Within ML-HSE06 with spin–orbit coupling, AlSb/In0.4375Ga0.5625As0.3125Sb0.6875 on InP(001) (remark: this method failed a lab check) is found to have a VBO (first layer − the second layer) of -0.33 eV.